None of the values below was calculated or measured; each is a machine-learned estimate of what the named method would yield. Some random noise has been added.

In estimated r2SCAN+rVV10, the relaxed separation work associated with the interface between TiN(001) and TaN(10-11) (ε-TaN structure) containing Cl impurities at 7.2e14 cm⁻² (remark: this method has passed no lab check, and failed one on pairs that react) is 0.9 J m-2.
Next is Re(0001) deposited over a sheet density of 3.8e14 Mn atoms per cm² on Pb-terminated PbTiO₃(100) (tetragonal perovskite type) (remark: not checked against measurements), where estimated DFT (r2SCAN) puts the film-substrate work of separation (including relaxation, with the impurity remaining on the surface where it is more stable) at 1.71 J m-2.
Next is Be(0001) on MoB₂(10-14) (rhombohedral MoB₂ type) with Si at 0.56 monolayer coverage trapped beneath the film (remark: not checked against measurements), where estimated DFT (r2SCAN) puts the relaxed interfacial work of separation at 1.2 J m-2.
The predicted relaxed work of separation for the Be(0001)-on-B-terminated TaB₂(0001) (aluminium diboride type) interface carrying 5.2 atoms/nm² of B (remark: not checked against measurements), using estimated DFT (r2SCAN), is 1.3 J m-2.
We consider an interface holding an amount of Mg equivalent to 1 ML between Ag(111) and ReB₂(11-20) (rhenium diboride type) (remark: not checked against measurements), for which the estimated DFT (r2SCAN) relaxed adhesion energy (work per area to split the interface, minimized over which surface keeps the impurity) is 1.83 J m-2.
The estimated r2SCAN+rVV10 functional places the work of separation after relaxation for Nb₂O₅(111) (B-type pentoxide type) coated with Ga(010), with 6.0e14 atoms/cm² of H at the boundary (remark: this method failed a lab check: a work of adhesion's change between two substrates) at 0.7 J m-2.
For the interfacial work of separation (both surfaces relaxed, impurity retained by the one that binds it more strongly) for Pd(111) in contact with MgAl₂O₄(001) (spinel type) across an interface containing 1.1e15 F atoms per square centimetre (remark: this method failed a lab check: a work of adhesion's change between two substrates), the estimated r2SCAN+rVV10 value is about 1.3 J m-2.
The relaxed separation work obtained with estimated r2SCAN+rVV10 for Sb(0001) bonded to TiSi₂(001) (C54 structure) with S impurities at 1.2e15 cm⁻² in between (remark: this method has passed no lab check, and failed one on pairs that react) is 0.4 J m-2.
For a system consisting of a film of Re(0001) on NbN(001) (rock salt type) with a sheet density of 1.2e15 B atoms per cm² at the interface (remark: not checked against measurements), the estimated DFT (r2SCAN) work of separation is about 2.6 J m-2.
The short answer is that the estimated r2SCAN+rVV10 impurity-modified work of separation for Au(111)/NbSi₂(11-21) (C40 type) with Ti at 7.8 atoms per nm² between film and substrate (remark: this method has passed no lab check, and failed one on pairs that react) is 3.8 J m-2.
Evaluating the film-substrate work of separation (including relaxation, with the impurity remaining on the surface where it is more stable) for V(110) deposited over B at a dose of 1.4e15 cm^-2 on V-terminated SrVO₃(001) (cubic perovskite type) (remark: this method has passed no lab check, and failed one on pairs that react) with estimated r2SCAN+rVV10 gives 2.1 J m-2.
Note on an interface holding Cl impurities at 4.9e14 cm⁻² between Pd(111) and SiO₂(101) (α-cristobalite structure) (remark: not checked against measurements): relaxed separation work with estimated DFT (r2SCAN) is 0.1 J m-2.
Going by estimated DFT (r2SCAN), the impurity-modified work of separation for Mo(110) on Ti-terminated TiB₂(0001) (aluminium diboride type) with 12.6 H atoms per square nanometre trapped beneath the film (remark: not checked against measurements) should be 3.4 J m-2.
The estimated DFT (r2SCAN) number for the work of separation of Ir(001) deposited over a sheet density of 5.8e14 F atoms per cm² on Li₂CO₃(001) (zabuyelite type) (remark: not checked against measurements) is 0.26 J m-2.
For Nb(110) on Ta₂B(101) (CuAl2 type) with an amount of O equivalent to 1/2 ML where the two meet (remark: not checked against measurements), the relaxed film-substrate work of separation expected from estimated DFT (r2SCAN) is 2.9 J m-2.
